Properties predicted by machine learning (not simulated directly):

We ran ML-r2SCAN with HSE06 band edges on HfSn on Si(001) (remark: this method failed a lab check) and found that its electron barrier is 0.29 eV.

When the YPd3/GaP(001) contact is calculated with ML-r2SCAN with HSE06 band edges (remark: this method failed a lab check), the electron barrier is 1.15 eV.

We ran ML-r2SCAN with HSE06 band edges on the YIr/AlSb(001) contact (remark: this method failed a lab check) and found that its electron barrier is 0.74 eV.

We ran ML-r2SCAN with HSE06 band edges on the MoAl5/GaAs(001) contact (remark: this method failed a lab check) and found that its electron barrier is 0.49 eV.

When the ZrNi2Si2/β-Ga2O3(-201) contact is calculated with ML-r2SCAN with HSE06 band edges (remark: this method failed a lab check), the electron barrier is -0.20 eV.

We ran ML-r2SCAN with HSE06 band edges on VPt2 on InGaP2(110) (remark: this method failed a lab check) and found that its electron barrier is 0.85 eV.

When the VIr3/α-Ga2O3(0001) contact is calculated with ML-r2SCAN with HSE06 band edges (remark: this method failed a lab check), the electron barrier is 0.89 eV.

We ran ML-r2SCAN with HSE06 band edges on the LaS/Si(110) contact, with Ti segregated at the interface (remark: this method failed a lab check) and found that its electron barrier is 0.55 eV.